These notes report only estimates from a machine-learned model of what the named methods would give, not calculations or measurements. Some random noise has been added.

At the ML-predicted r²SCAN level, the segregation energy (energy change on moving the dopant from inside the semiconductor to its most stable interface site) for the amorphous Ti0.6Zn0.4O1.6/SiGe(100) heterointerface hosting an extra titanium atom between lattice sites (remark: an idealized interface; a learned potential made the glass) is about -3.41 eV.
With ML-predicted r²SCAN, the segregation energy (best interface site versus semiconductor bulk, negative values favour pile-up) for the molybdenum interstitial at the Rh2Si/SiGe(100) interface (remark: an idealized interface) is about -2.4 eV.
Result for interstitial vanadium at the RuZn3/Si(100) interface (remark: an idealized interface), ML-predicted r²SCAN level, interfacial segregation energy: -2.40 eV.
[ML-predicted r²SCAN] The interface segregation energy (lowest-energy interface site minus semiconductor bulk site) for interstitial carbon at the buried interface of Ti2Ga3 (relaxed from COD 1522704)-covered Si(100) (remark: an idealized interface) is about -3.0 eV.
For an interface between YZn and Si(100) containing magnesium substituting for Si (remark: an idealized interface), the bulk-to-interface segregation energy expected from ML-predicted r²SCAN is about -2.71 eV.
For the dopant segregation energy for copper at an interstitial site located at the SiGe(110)/Cu boundary (remark: an idealized interface), the ML-predicted r²SCAN value is -1.44 eV.
The short answer is that the ML-predicted r²SCAN best-site segregation energy for the scandium interstitial at the RhSi (FeSi type)/Si(100) interface (remark: an idealized interface) is about -3.5 eV.
Within the ML-predicted r²SCAN approximation, the interfacial segregation energy for an interface between amorphous B0.9Hf0.1O1.55 and Si(100) containing boron occupying one Si site (remark: an idealized interface; a learned potential made the glass) takes the value about -0.2 eV.
The minimum segregation energy (interface minus semiconductor interior, at the most favourable site) obtained with ML-predicted r²SCAN for an interstitial oxygen atom at the interface of Sc5Sn3 on Si(100) (remark: an idealized interface) is -1.2 eV.
Note on an extra nitrogen atom between lattice sites at the Si(100) face beneath a layer of La5Si3 (remark: an idealized interface): solute segregation energy (energy with the dopant at its preferred interface site less that with it in the semiconductor) with ML-predicted r²SCAN is -2.6 eV.
Based on ML-predicted r²SCAN, the segregation energy per dopant atom for aluminum occupying one Si site located at the Si(100)/amorphous Hf0.6Mg0.4O1.6 boundary (remark: an idealized interface; a learned potential made the glass) is estimated at about -1.45 eV.
For the best-site segregation energy of arsenic on the Si sublattice at the interface between Pt2Si and SiGe(100) (remark: an idealized interface), ML-predicted r²SCAN yields 0.5 eV.
The segregation energy per atom (most stable interface position minus a position inside the semiconductor) that ML-predicted r²SCAN assigns to a substitutional carbon atom at an interface site in the V3Si/Ge(100) stack (remark: an idealized interface) is about -2.4 eV.
Note that the ML-predicted r²SCAN interface segregation energy (lowest-energy interface site minus semiconductor bulk site) for aluminum on the Si sublattice located at the SiGe(100)/Yb (fcc) boundary (remark: an idealized interface) is about -1.12 eV.
The ML-predicted r²SCAN functional places the interface segregation energy for an extra carbon atom between lattice sites at the Ge(100) face beneath a layer of CaGe (remark: an idealized interface) at about -1.93 eV.
Density functional theory with ML-predicted r²SCAN puts the interfacial dopant segregation energy for Y3Au2 on Si(100) with tellurium on the Si sublattice at the interface (remark: an idealized interface) at -2.6 eV.
